Estimated by a model fitted to DFT

ML-HSE06 run on wurtzite ZnO (P63mc), Mn on Zn's site next to interstitial Zn finished: complex binding energy for total charge +1 = 1.11 eV
ML-predicted r2SCAN run on Ta (Im-3m), Bi migration by the vacancy mechanism, bcc, on Ta's site, paired with a vacancy of Ta finished: migration enthalpy = 1.11 eV
surrogate r2SCAN run on InGaAs2 (P-4m2), +3 state of Co on interstitial sites, ordered zinc-blende finished: rate-limiting migration barrier = 0.74 eV
ML-estimated HSE06 run on β-Si3N4, Al substituting for Si and a single In atom replacing Si side by side finished: binding energy with the Fermi level at the conduction band's bottom = -0.74 eV
surrogate HSE06 run on periclase (MgO), Ca on Mg's site next to Li on Mg's site (remark: shallow levels aren't counted) finished: position of the +1/0 level above the VBM = 0.22 eV
estimated r2SCAN run on SiC (P63mc), mobile interstitial Cu in charge state +2, 4H finished: activation energy for migration = 1.77 eV
surrogate HSE06 run on quartz-type GeO2, first-neighbour pair formed by Ta substituting for Ge and interstitial Cl finished: binding energy of the neutral pair = 3 eV
ML-predicted HSE06 run on zinc-blende GaP (F-43m), single Br atom replacing P and Mg substituting for Ga on neighbouring sites (remark: shallow levels aren't counted) finished: location of ε(+1/0) above the valence band edge = 1.88 eV